a-As<sub>20</sub>Sb<sub>18</sub>Te<sub>48</sub>Se<sub>14</sub> (at.%) by ML-r2SCAN+rVV10 (remark: a learned potential made the glass) -> average coordination number 2.5
C<sub>16</sub>H<sub>20</sub>S<sub>2</sub> in C222<sub>1</sub>, orthorhombic by ML-r2SCAN + spin-orbit coupling -> conduction-band spin splitting Δ<sub>c</sub> 0.0 meV
Y<sub>2</sub>Se<sub>2</sub>S in Cmc2<sub>1</sub>, orthorhombic by ML-r2SCAN+rVV10 and r2SCAN -> polaronic electron mass 0.72 mₑ
Bi<sub>4</sub>Sc<sub>5</sub>S in I4/m, tetragonal by ML-r2SCAN+rVV10 -> highest lattice vibrational frequency 290 cm⁻¹
NbTa<sub>14</sub>Ag in Cmmm, orthorhombic by ML-r²SCAN -> predicted band gap with SOC 0.00 eV
HfAu<sub>2</sub>Sc<sub>3</sub> in Fd-3m, cubic by ML-r²SCAN -> T<sub>lum</sub> (film thickness 10 nm) 28.6 %
VPd4Ag in Pmmm by ML-r²SCAN -> optical reflectivity R at 450 nm 64.2 %
Rb2TlScCl6 in R-3 by ML-r2SCAN shifted to the HSE06 gap -> 589 nm birefringence 0.0136
SrGePdPt<sub>2</sub> in P4/nmm, tetragonal by ML-r²SCAN -> interband contribution to ε<sub>2</sub> at 1 eV 33.5
Sr<sub>3</sub>RaCl<sub>8</sub> in I4/mmm, tetragonal by ML-r2SCAN+rVV10 shifted to the HSE06 gap -> maximum theoretical PV efficiency for a 0.5-micrometer-thick absorber (direct absorption only) 0.0 %
Tl5AsSe in P21/m by ML-r2SCAN+rVV10 -> Drude plasma energy (maximum over directions) 2.28 eV
C<sub>30</sub>H<sub>30</sub>Er<sub>2</sub>Pb<sub>2</sub>O<sub>16</sub> in P-1, triclinic by ML-HSE06 (remark: 4f levels left out) -> predicted direct band gap 4.82 eV
Pd<sub>5</sub>Mg<sub>3</sub>Ba<sub>7</sub> in Pm-3n, cubic by ML-r²SCAN -> Fermi-level density of states 0.579 per eV per atom
CoCrSrBaO<sub>6</sub> in P2<sub>1</sub>/c, monoclinic by ML-r2SCAN+U and PBEsol+U -> frequency of the highest polar LO mode 822 cm⁻¹
La<sub>2</sub>Mg<sub>2</sub>Sb<sub>3</sub>PPd in P-3m1, trigonal by ML-r²SCAN -> κ<sub>ph</sub>,min 0.551 W m-1 K-1
C<sub>15</sub>H<sub>20</sub>Cl<sub>2</sub>NRh in P2<sub>1</sub>/m, monoclinic by ML-r2SCAN+rVV10 -> predicted direct band gap 2.69 eV